Estimated by a model fitted to DFT

{"formula": "P212121 Ag2SiO3(010) on Pnma GdScO3(100)", "xc": "ML-predicted r2SCAN+rVV10", "work of separation [J/m²]": 1.49}
{"formula": "Zr(0001) on TiAl-ended Ti3AlC(111) (antiperovskite structure)", "xc": "ML-predicted r2SCAN+rVV10", "remark": "this method has passed no lab check, and failed one on pairs that react", "work of separation [J/m²]": 3.82}